Neural-network predictions for materials that may not exist (not simulated directly):

[ML-RPBE] (10-3) monoclinic CsLa2CuTeS3 surface (P21): energy of hydrogen adsorption with the revised Perdew–Burke–Ernzerhof (RPBE) functional = 0.55 eV
[ML-r2SCAN, quasi-harmonic to first order] Sr2SiB2O7 (Pmm2): average linear CTE at room temperature (r2SCAN) = 8.4 ppm/K